Machine-learning estimates for possibly hypothetical materials

With ML-r2SCAN meta-GGA, we obtain for hexagonal Sr9Si6Pt14F7 (space group P-62m) an abs. cross section per particle volume (small sphere in water, 700–1350 nm) of 6.4 μm²/μm³.
With ML-r2SCAN meta-GGA, we obtain for hexagonal Sr2Rh3Al6 (space group P-62m) an abs. cross section per particle volume (small sphere in water, 700–1350 nm) of 4.5 μm²/μm³.